Machine-learning estimates, not calculations

theta-Al2O3 in C2/m, In_Al-F_i complex | ML-estimated HSE06 (remark: shallow levels aren't counted) | +1/0 level relative to the VBM 0.54 eV